Properties predicted by machine learning for materials that may not exist (not calculations)

formula; functional; specific interface energy γ_i [J/m^2]
film of CaAl2 on BeTe(110); ML-DFT (r2SCAN); -0.4
YPd3 on CdTe(001); ML-DFT (r2SCAN); 0.3
film of RhSn2 on Ga2AsP(001); ML-DFT (r2SCAN); 0.9
HfOs on Si(111); ML-DFT (r2SCAN); 1.0
film of HfB2 on AlN(0001); ML-DFT (r2SCAN); 2.3
film of TiS on BAs(110); ML-DFT (r2SCAN); 1.2
CaBi2 on ZnO(000-1); ML-DFT (r2SCAN); -1.4
film of NbPd3 on β-Ga2O3(100); ML-DFT (r2SCAN); 0.9
film of ErAu on GaAs(100); ML-DFT (r2SCAN); -0.3
film of VPd2 on BeTe(001); ML-DFT (r2SCAN); 0.7
film of PdPb2 on Si(110); ML-DFT (r2SCAN); 0.5
film of Ta on BP(001); ML-DFT (r2SCAN); 0.8
film of Hf4CuSi4 on diamond(100); ML-DFT (r2SCAN); 3.5
film of Hf5Si3 on Si(100), with Ba segregated at the interface; ML-DFT (r2SCAN); 0.9
film of NbH2 on GaP(110); ML-DFT (r2SCAN); 0.9
film of Ta2Co on SiGe(110); ML-DFT (r2SCAN); 0.5
film of FeCo2Si on AlGaN2(000-1); ML-DFT (r2SCAN); 3.0
film of HfGe on β-Ga2O3(001); ML-DFT (r2SCAN); -2.0
film of HfNi2Si2 on GaN(0001); ML-DFT (r2SCAN); 0.3
VSb2 on Ga2AsSb(001); ML-DFT (r2SCAN); 0.7
OsB2 on InP(001); ML-DFT (r2SCAN); 1.5
PtIn2 on InAs(110); ML-DFT (r2SCAN); 0.8
film of MgGa2 on AlP(001); ML-DFT (r2SCAN); 0.6
film of NbAl3 on O-terminated diamond(100); ML-DFT (r2SCAN); -3.7
film of LaOs2 on c-BN(001); ML-DFT (r2SCAN); 2.8
film of YZn12 on α-Ga2O3(11-20); ML-DFT (r2SCAN); -1.0
film of WC on AlN(000-1); ML-DFT (r2SCAN); 3.6
ScIn3 on AlGaN2(000-1); ML-DFT (r2SCAN); 0.5
film of Mg3La on Si(111), with Sb segregated at the interface; ML-DFT (r2SCAN); -0.2
film of ZrRu2 on c-BN(110); ML-DFT (r2SCAN); 3.3
film of Zr2Si on AlN(0001); ML-DFT (r2SCAN); 2.0
film of Er3Si5 on In2AsP(001); ML-DFT (r2SCAN); 0.0